Surrogate-model predictions

Q: What does estimated r²SCAN+rVV10 give for Ga2AsP(100) [zincblende (110)] covered by YPt2(100) (remark: this method failed a lab check: work of separation)?
A: The ideal work of separation is 1.95 J/m^2.